These calculated values have been blurred a little, so none is exact

Crystal, Case, Theory, Remark, Kinetic barrier to long-range diffusion (in all three dimensions) [eV]
α-Al2O3, Hf on interstitial sites carrying total charge +4, approximate r2SCAN, "1 of the search's elastic bands or relaxations gave no result, which could hide a lower path", 3.85